Estimated by a model fitted to DFT

At the ML-estimated r2SCAN+rVV10 level, I-42d CuAlS2(101) on Cmcm InVO4(010) shows an interfacial work of separation of 1.43 J/m².

At the ML-estimated r2SCAN+rVV10 level, Pnma PdSi(101) on Fm3̄m Co₂MnAl(111) shows an interfacial work of separation of 3.82 J/m².

According to ML-estimated r2SCAN+rVV10, Cmcm Pd₃Te₂(010) on Fd3̄m ZrW₂(111) has an interfacial work of separation of 3.71 J/m².

At the ML-estimated r2SCAN+rVV10 level, Pa3̄ PdAs₂(100) on Fdd2 Sr₃As₄(110) (remark: this method failed a lab check: work of separation) shows an interfacial work of separation of 1.17 J/m².

According to ML-estimated r2SCAN+rVV10, Ti(0001) on Si3N4(0001) (α-silicon nitride structure) (remark: this method failed its lab check) has an interfacial work of separation of 4.13 J/m².

At the ML-estimated r2SCAN+rVV10 level, P6₃/mmc RhTe(101̄0) on Cmcm NiB(010) shows an interfacial work of separation of 1.23 J/m².

At the ML-estimated r2SCAN+rVV10 level, Pnma Ni₃B(011) on F4̄3m ZnS(100) (remark: this method failed a lab check: work of separation) shows an interfacial work of separation of 2.19 J/m².

At the ML-estimated r2SCAN+rVV10 level, Pm3̄m TlBr(110) on P6₃/mmc AgAlO₂(101̄0) shows an interfacial work of separation of 0.58 J/m².

At the ML-estimated r2SCAN+rVV10 level, Fm3̄m Ca(110) on Fm3̄m CaO(100) (remark: this method failed a lab check: work of separation) shows an interfacial work of separation of 0.58 J/m².

At the ML-estimated r2SCAN+rVV10 level, P63/mmc Cr2AlC(0001) on P6/mmm NbB2(0001) shows an interfacial work of separation of 5.86 J/m².

At the ML-estimated r2SCAN+rVV10 level, Fm-3m ThP(100) on P-3m1 CaMg2Bi2(0001) (remark: this method failed a lab check: work of separation) shows an interfacial work of separation of 1.2 J/m².

At the ML-estimated r2SCAN+rVV10 level, Pnma Cr₃C(010) on Pm3̄m YMg(100) shows an interfacial work of separation of 3.38 J/m².

According to ML-estimated r2SCAN+rVV10, I4/m Ti₅Se₄(100) on Fm3̄m Rh(111) has an interfacial work of separation of 2.38 J/m².

At the ML-estimated r2SCAN+rVV10 level, P3̄m1 Ag₂F(101̄0) on R3̄c Cr₂O₃(011̄2) (remark: this method failed a lab check: work of separation) shows an interfacial work of separation of 1.5 J/m².

At the ML-estimated r2SCAN+rVV10 level, Pnma Cr3C2(100) on Pnma Ni2Ge(101) shows an interfacial work of separation of 4.07 J/m².

According to ML-estimated r2SCAN+rVV10, I4/mcm W₅Si₃(100) on Pnma Sr₂Si(100) (remark: this method failed a lab check: work of separation) has an interfacial work of separation of 2.17 J/m².